A fitted model's guesses for materials that may not exist (not calculations):

ML-r2SCAN meta-GGA run on triclinic Po15Bi16CoO48 (P1) finished: E_form = -1.09 eV atom⁻¹
ML-HSE06 hybrid DFT run on monoclinic C11H20Cl2RuN2 (Cc) finished: predicted VBM–CBM gap = 4.00 eV
ML-r2SCAN meta-GGA run on Y3BiS6 (P-1) (remark: without LO-TO splitting) finished: highest phonon wavenumber at q = 0 (without LO–TO splitting) = 325 cm-1
ML-r2SCAN meta-GGA run on non-crystalline indium gallium tin oxide (In0.76Ga0.12Sn0.12O1.56) (remark: a learned potential made the glass) finished: static dielectric constant ε_0 = 15.6